Rough figures, taken from calculations and perturbed at random

## monoclinic HfO2 (P21/c), N on O's site next to Y on Hf's site
approximate DFT-HSE06 results
remark: the host may rearrange around N_O–Y_Hf(+2)
transition level ε(3+/2+) measured from the VBM: 1.64 eV